Compound & Theory & Remark & n-SBH [eV] \\
\hline
tetragonal WSi2 (101)/tetragonal AgIn5Se8 (001) Schottky contact & ML-r2SCAN+rVV10 with HSE06 band edges & this method failed a lab check & 0.23 \\